According to ML-r2SCAN+U, WSO6 [Imma, orthorhombic] has a predicted VBM–CBM gap of 2.2 eV.

At the ML-r2SCAN+U level, SnHf2La4CaO12 [I41md, tetragonal] shows an electron effective mass of 1.5 m0.

At the ML-r2SCAN meta-GGA level, Au4Cu3 [I4/mmm, tetragonal] shows a predicted VBM–CBM gap of 0.0 eV.

At the ML-r2SCAN meta-GGA level, the (010) CuMgAs4O12 surface [Pbam, orthorhombic] shows an E_vac − E_VBM of 8.1 eV.